Machine-learning estimates for materials that may not exist (not simulated directly).

an ML model of a dielectric-dependent hybrid + SOC gives a PbZr0.25Sn0.75O3/LaGa0.75Sc0.25O3 heterostructure, (001) orientation, at the in-plane lattice constant of GdScO3 (remark: this method failed a lab check) an electron barrier from the first layer into the second of 2.4 eV.